ML-r²SCAN with HSE06 band edges gives a Tm dopant on a Cd site (Tm_Cd) in CdCu2SiSe2S2 (C2) (remark: further charges may be stable; 4f levels left out) a (+/0) donor level above the valence band of 1.8 eV.